Surrogate-model predictions for possibly hypothetical materials (not calculations).

ordered Sr0.5Ca1.5CoCu3O4 [I41/amd, no. 141] by ML-r²SCAN → ε_elec from r2SCAN 6.41
Dy7AlS5 [Cmcm, no. 63] by ML-r²SCAN → formation energy per atom -1.84 eV per atom
MgAl2SiN4 [I-42m, no. 121], manganese-on-aluminum substitution (MnAl) by ML-DD-RSH-CAM (remark: further charges may be stable) → trap level Et − Ev (+/0) 1.57 eV
VAl [Cmmm, no. 65], V/Al site exchange, charge: 0 by ML-r²SCAN → formation energy of a close antisite pair 1.45 eV
Zn3Au4As4 [C2/m] by ML-r2SCAN+rVV10 → formation energy per atom -0.06 eV per atom
Zr6Sc2Co9Ge4Rh3 (01-15) [R-3m, no. 166] by ML-RPBE → DFT-RPBE adsorption energy E_ads of O -2.15 eV
CaCuP2Au2F16 [R-3, no. 148] by ML-r²SCAN (remark: without LO-TO splitting) → maximum zone-center phonon frequency (no LO-TO splitting) 874 cm⁻¹
glassy Ge–Si–Sb–Te (34 at.% Ge, 18 at.% Si, 15 at.% Sb and 33 at.% Te) by ML-r2SCAN+rVV10 (remark: a learned potential made the glass) → mass density 5.08 g/cc